Surrogate-model predictions for possibly hypothetical materials (not first-principles results).

CaNdAg6Ge3Br13 in P-3m1, #164 / ML-r2SCAN+rVV10 / average lattice thermal conductivity κL at 300 K without isotope scattering (Boltzmann transport equation, r2SCAN) 0.4 W/mK
CuAl3P2Se2 in P-4m2, #115 / ML-r²SCAN / static dielectric constant 9